lithium in silver at 400 K by ML-DFT-r2SCAN => GB segregation free energy -0.1 eV
Bi12 La1 O36 Sc11 in P1, No. 1 by ML-DFT-r2SCAN => bulk modulus K 90 GPa
CaSnO₃/SrSnO₃ heterojunction on Ba₀.₅Pb₀.₅ZrO₃(001) by an ML model of a dielectric-dependent hybrid + spin-orbit coupling (remark: this method failed a lab check) => CBO (SrSnO₃ − CaSnO₃) -0.3 eV
La3SiSb in Cmcm by ML-r2SCAN+rVV10 => predicted band gap 0.0 eV
Ca₀.₅Pb₀.₅Zr₀.₅Ge₀.₅O₃/NaSbO₃ heterojunction on Ba₀.₅Pb₀.₅HfO₃(001) by an ML model of a dielectric-dependent hybrid + spin-orbit coupling (remark: this method failed a lab check) => VBO (Ca₀.₅Pb₀.₅Zr₀.₅Ge₀.₅O₃ − NaSbO₃) 1.2 eV
CdSiP2 in I-42d, Cd migration by the interstitial mechanism, charge: 2, path: the easiest by ML-r2SCAN on a learned potential's paths => migration energy ΔEm 0.2 eV
Ca2 H6 Os1(110) in Fm3̄m, No. 225 by ML-DFT-r2SCAN => ionization potential 4.4 eV
Dy1 Hf4 N6(101̄) in C2/m, No. 12 by ML-DFT-r2SCAN => surface energy per unit area 1.4 J/m^2